Surrogate-model predictions

## cubic BeS(110) on a tetragonal SrS2(112) substrate
surrogate r2SCAN+rVV10 results
ideal work of separation: 0.6 J/m²